Rough figures, taken from calculations and perturbed at random.

If approximate PBE0 is used for F on O's site next to Mg on Hf's site in HfZrO4 (Pc, an ordered alloy), the resulting pairing energy for (F<sub>O</sub>–Mg<sub>Hf</sub>)<sup>-1</sup> from F<sub>O</sub><sup>+1</sup> + Mg<sub>Hf</sub><sup>-2</sup> (positive means attraction) is about 0.81 eV.
In approximate PBE0, the pairing energy for (Si<sub>Ge</sub>–Va<sub>Ge</sub>)<sup>-2</sup> from Si<sub>Ge</sub><sup>0</sup> + Va<sub>Ge</sub><sup>-2</sup> (positive means attraction) associated with a Si–vacancy defect pair (Si<sub>Ge</sub>–Va<sub>Ge</sub>) in rutile GeO<sub>2</sub> (P4<sub>2</sub>/mnm) (remark: Si_Ge–v_Ge can rearrange into a lower defect; v_Ge can rearrange into a lower defect) is 0.80 eV.
We report the approximate hybrid DFT (HSE06) pairing energy for Fermi level at the conduction band minimum (positive means attraction) for a Be–Si defect pair (Be<sub>Ga</sub>–Si<sub>Ga</sub>) in monoclinic Ga<sub>2</sub>O<sub>3</sub> as about 0.12 eV.
Entry for a vacancy–H defect pair (Va<sub>Zr</sub>–H<sub>i</sub>) in monoclinic ordered Hf<sub>0.5</sub>Zr<sub>0.5</sub>O<sub>2</sub> (Pc, an ordered alloy) (remark: the host may rearrange around v_Zr–H_i(+2); a lower state of v_Zr–H_i(+2) may be missing; v_Zr(0) can rearrange into a lower defect; the host may rearrange around v_Zr(0); v_Zr can rearrange into a lower defect): approximate hybrid DFT (HSE06) pairing energy for Fermi level at the host's own trapped hole's level (positive means attraction) = about 1.8 eV.
Evaluating the pairing energy for Fermi level at the conduction band minimum (positive means attraction) for an Y–Y defect pair (Y<sub>Ge</sub>–Y<sub>Ge</sub>) in quartz-type GeO<sub>2</sub> (remark: Y_Ge–Y_Ge(-2) has rearranged away from the named sites; Y_Ge can rearrange into a lower defect) with approximate hybrid DFT (HSE06) gives 0.1 eV.
For a N–vacancy defect pair (N<sub>Se</sub>–Va<sub>W</sub>) in 2H-WSe<sub>2</sub> (P6<sub>3</sub>/mmc) (remark: N_Se–v_W(0) is lower with its parts further apart), the pairing energy for (N<sub>Se</sub>–Va<sub>W</sub>)<sup>0</sup> from N<sub>Se</sub><sup>0</sup> + Va<sub>W</sub><sup>0</sup> (positive means attraction) at the approximate hybrid DFT (HSE06) level of theory is about -0.3 eV.
The table lists the approximate hybrid DFT (HSE06) pairing energy for (Va<sub>O</sub>–Va<sub>O</sub>)<sup>-4</sup> from Va<sub>O</sub><sup>-2</sup> + Va<sub>O</sub><sup>-2</sup> (positive means attraction) for a vacancy of O next to a vacancy of O in HfZrO4 (Pc, an ordered alloy) as 0.4 eV.
The pairing energy for (Si<sub>Al</sub>–Si<sub>Al</sub>)<sup>+2</sup> from Si<sub>Al</sub><sup>+1</sup> + Si<sub>Al</sub><sup>+1</sup> (positive means attraction) obtained with approximate PBE0 for a Si–Si defect pair (Si<sub>Al</sub>–Si<sub>Al</sub>) in AlN is about -0.3 eV.
For a Ti–Y defect pair (Ti<sub>Hf</sub>–Y<sub>Hf</sub>) in baddeleyite-type HfO<sub>2</sub>, the approximate hybrid DFT (HSE06) pairing energy for (Ti<sub>Hf</sub>–Y<sub>Hf</sub>)<sup>-1</sup> from Ti<sub>Hf</sub><sup>0</sup> + Y<sub>Hf</sub><sup>-1</sup> (positive means attraction) is about 0.29 eV.
In the approximate hybrid DFT (HSE06) description of a Hf–Zn defect pair (Hf<sub>Al</sub>–Zn<sub>Al</sub>) in AlN, the pairing energy for Fermi level in the middle of the gap (positive means attraction) is 0.71 eV.
For a vacancy–H defect pair (Va<sub>Al</sub>–H<sub>i</sub>) in rhombohedral LaAlO<sub>3</sub> (remark: the host may rearrange around v_Al–H_i(+1)), we find the approximate PBE0 pairing energy for (Va<sub>Al</sub>–H<sub>i</sub>)<sup>+1</sup> from Va<sub>Al</sub><sup>0</sup> + H<sub>i</sub><sup>+1</sup> (positive means attraction) to be about 1.89 eV.
System: a vacancy of O next to interstitial H in β-Ga2O3 (C2/m); functional: approximate DFT (r2SCAN); pairing energy for (Va<sub>O</sub>–H<sub>i</sub>)<sup>+3</sup> from Va<sub>O</sub><sup>+2</sup> + H<sub>i</sub><sup>+1</sup> (positive means attraction): about -0.2 eV.
The approximate hybrid DFT (HSE06) number for the pairing energy for Fermi level at the conduction band minimum (positive means attraction) of a Ga–W defect pair (Ga<sub>Hf</sub>–W<sub>Hf</sub>) in monoclinic ordered Hf<sub>0.5</sub>Zr<sub>0.5</sub>O<sub>2</sub> (Pc, an ordered alloy) (remark: some electrons of Ga_Hf–W_Hf(-7) may be the host's own; Ga_Hf–W_Hf(-7) may not be converged; the host may rearrange around Ga_Hf–W_Hf(-7); some electrons of Ga_Hf(-3) may be the host's own; the host may rearrange around Ga_Hf(-3); some electrons of W_Hf(-6) may be the host's own; W_Hf(-6) may not be converged; the host may rearrange around W_Hf(-6); a level of Ga_Hf–W_Hf may be missing) is about -0.62 eV.
Turning to Si on Hf's site next to W on Hf's site in HfZrO4 (Pc, an ordered alloy), the approximate DFT (r2SCAN) pairing energy for (Si<sub>Hf</sub>–W<sub>Hf</sub>)<sup>-1</sup> from Si<sub>Hf</sub><sup>0</sup> + W<sub>Hf</sub><sup>-1</sup> (positive means attraction) amounts to about -0.1 eV.
